{"formula": "hexagonal Zn4Nb", "sg": "#187", "xc": "ML-r2SCAN meta-GGA", "predicted VBM–CBM gap [eV]": 0.00}
{"formula": "monoclinic Hf5C2", "sg": "#15", "xc": "ML-r2SCAN meta-GGA", "predicted VBM–CBM gap [eV]": 0.00}
{"formula": "trigonal YNiAl3", "sg": "#151", "xc": "ML-r2SCAN meta-GGA", "predicted VBM–CBM gap [eV]": 0.00}
{"formula": "orthorhombic CrFeCuBiCl8", "sg": "#60", "xc": "ML-r2SCAN meta-GGA", "predicted VBM–CBM gap [eV]": 0.66}
{"formula": "rhombohedral TiRu(CO3)2", "sg": "#148", "xc": "ML-r2SCAN meta-GGA", "predicted VBM–CBM gap [eV]": 0.54}
{"formula": "trigonal Rb4LaHSe7", "sg": "#147", "xc": "ML-r2SCAN+rVV10", "predicted VBM–CBM gap [eV]": 1.65}
{"formula": "tetragonal Ti3Mn2Ag", "sg": "#123", "xc": "ML-r2SCAN meta-GGA", "predicted VBM–CBM gap [eV]": 0.00}
{"formula": "orthorhombic Cs2TeS3", "sg": "#62", "xc": "ML-r2SCAN meta-GGA", "predicted VBM–CBM gap [eV]": 2.52}